Values estimated by a neural network for possibly hypothetical materials (not first-principles results)

## BiScO3–PbSnO3 heterointerface, strained to PbSnO3 (001)
an ML model of a dielectric-dependent hybrid+SOC results
remark: this method failed a lab check
electron barrier from the first layer into the second: -0.5 eV

## LaAl0.25Sc0.75O3–K0.5Ag0.5NbO3 heterointerface, strained to LSAT (001)
an ML model of a dielectric-dependent hybrid+SOC results
remark: this method failed a lab check
electron barrier from the first layer into the second: -3.4 eV

## Ba0.5Pb0.5ZrO3–Ba0.5Sr0.5ZrO3 heterointerface, strained to BaTi0.25Ge0.75O3 (001)
an ML model of a dielectric-dependent hybrid+SOC results
remark: this method failed a lab check
electron barrier from the first layer into the second: 0.5 eV

## β-Al0.25Ga1.75O3–β-Al0.5In0.5GaO3 heterointerface, strained to β-AlGaO3 (001)
an ML model of a dielectric-dependent hybrid+SOC results
remark: this method failed a lab check
electron barrier from the first layer into the second: -0.3 eV

## BaTiO3–Ba0.5Ca0.5Sn0.75Ti0.25O3 heterointerface, strained to PbSnO3 (001)
an ML model of a dielectric-dependent hybrid+SOC results
remark: this method failed a lab check
electron barrier from the first layer into the second: 0.9 eV

## β-Al0.5Ga1.5O3/β-Al1.5In0.5O3 on β-Al1.5In0.25Ga0.25O3(−201)
an ML model of a dielectric-dependent hybrid+SOC results
remark: this method failed a lab check
electron barrier from the first layer into the second: 0.6 eV

## NaSbO3–Ba0.5Pb0.5TiO3 heterointerface, strained to BaTi0.75Ge0.25O3 (001)
an ML model of a dielectric-dependent hybrid+SOC results
remark: this method failed a lab check
electron barrier from the first layer into the second: 1.2 eV

## β-Al0.5Ga1.5O3–β-Al1.25In0.5Ga0.25O3 heterointerface, strained to β-Al0.25In0.25Ga1.5O3 (−201)
an ML model of a dielectric-dependent hybrid+SOC results
remark: this method failed a lab check
electron barrier from the first layer into the second: 0.4 eV

## CaSnO3–YInO3 heterointerface, strained to KTaO3 (001)
an ML model of a dielectric-dependent hybrid+SOC results
remark: this method failed a lab check
electron barrier from the first layer into the second: 1.0 eV

## Ba0.5Pb0.5Hf0.75Ti0.25O3–KTaO3 heterointerface, strained to SrTiO3 (001)
an ML model of a dielectric-dependent hybrid+SOC results
remark: this method failed a lab check
electron barrier from the first layer into the second: -0.7 eV

## β-Al0.5In0.5GaO3–β-Al0.25In0.5Ga1.25O3 heterointerface, strained to β-Al0.75In0.5Ga0.75O3 (010)
an ML model of a dielectric-dependent hybrid+SOC results
remark: this method failed a lab check
electron barrier from the first layer into the second: -0.2 eV

## KNbO3/Ba0.5Pb0.5HfO3 on BiIn0.75Lu0.25O3(001)
an ML model of a dielectric-dependent hybrid+SOC results
remark: this method failed a lab check
electron barrier from the first layer into the second: 1.9 eV